Learned estimates of DFT results for known or invented materials (not first-principles results):

Compound  Symmetry  Case  Functional  Remark  Result
largely disordered Ti3Ni on amorphous ZrO2 with 4.5 O/nm² between them  -  -  ML-r²SCAN  a learned potential made the glass  work per unit area to separate the interface without relaxation 4.27 J/m²
BiLuO3/BiLuO3 heterojunction grown on NdScO3(001)  -  -  an ML model of a dielectric-dependent hybrid + SOC  this method failed a lab check  band offset VBM(first layer) − VBM(second layer) -0.03 eV
amorphous Fe59Zr12Ni17Ga12  -  -  ML-r²SCAN  a learned potential made the glass  formation energy per atom (E_form) -0.04 eV atom⁻¹
fluoranil  P21/c, monoclinic  Te replacing F (Te_{F})  an ML model of the study of a defect (r2SCAN+rVV10, against HSE06's band edges)  further charges may be stable  E_form (mid-gap Fermi level, growth conditions favoring the defect) 2.53 eV
(10-11)-oriented InNaO2 surface  P63/mmc, hexagonal  -  ML-r²SCAN  -  valence band maximum below the vacuum level 4.65 eV
Y2Ir2Ga  C2/c  (101) surface  ML-r²SCAN  -  work function Φ 3.64 eV
Hf2Sn4W3Se2S4  Pm-3, cubic  -  ML-r2SCAN+rVV10  -  enthalpy of formation -0.60 eV atom⁻¹
monolayer MoSe2 on VN(100)  -  -  ML-r2SCAN+rVV10 with HSE06 band edges  this method failed a lab check  electron injection barrier 0.34 eV
Hf2Ru3Sb2  R3m  -  ML-r²SCAN  -  ε(0) 41.5
R-3m PdCoO2(0001) on P42/mnm FeF2(110)  -  -  ML-r2SCAN+rVV10 with HSE06 band edges  this method failed a lab check  electron injection barrier 2.27 eV
CoNi4Rh2Ir  P2/m  -  ML-HSE06  -  predicted band gap 0.00 eV
Mg4Cu2Ir6Pd2O25  R-3m, rhombohedral  -  ML-r²SCAN  -  plasma frequency ω_p 1.20 eV
IrAg5Si  P4/mmm, tetragonal  neutral vacancy on the Si sublattice (V_{Si}), under silicon-rich conditions  ML-r²SCAN  -  E_f 1.62 eV
KNa2H3S3O12  C2/c, monoclinic  -  ML-r²SCAN  -  ε(0) 5.51
indium phosphide/Zn0.0625Mg0.9375Se heterojunction grown on Zn0.875Cd0.125Se(001)  -  -  ML-HSE06 + SOC  this method failed a lab check  band offset VBM(InP) − VBM(Zn0.0625Mg0.9375Se) 1.32 eV
(01-11)-oriented tin disulfide surface  P-3m1, trigonal  from the bulk band edges  ML-r2SCAN+rVV10  -  valence band maximum below the vacuum level 6.82 eV
Sr2Ga4Cu27Ag13Sn2Pt4  P3m1, trigonal  -  ML-r²SCAN  -  plasma frequency ω_p 4.61 eV
C20Pd20F6O4InS12  P-1  F and O on each other's sites, charge: 0  ML-r2SCAN+rVV10  -  formation energy of a close antisite pair 1.63 eV
TlGeCl3  C2/c  -  ML-r2SCAN+rVV10  -  hole eff. mass 1.17 m0
BaTe2O5  P21/c  Te on Ba's site  ML-r2SCAN with HSE06 band edges  further charges may be stable  (0/1−) charge transition level above the VBM 3.22 eV
(001)-oriented Ca3Pd4In7 surface  C2/m, monoclinic  -  ML-r²SCAN  -  work function Φ 3.91 eV
ordered Na0.5Li1.5O  P4/nmm, tetragonal  -  ML-r²SCAN  -  hole eff. mass 2.57 m0
amorphous Si0.83Ca0.17OxNy (N/(N+O) = 0.2)  -  -  ML-r²SCAN  a learned potential made the glass  static dielectric constant ε_0 6.41
amorphous Ta2O5-Ga2O3-HfO2 (31.8 mol% Ga2O3 and 18.2 mol% HfO2, balance Ta2O5)  -  -  ML-r²SCAN  a learned potential made the glass  static dielectric constant ε_0 14.8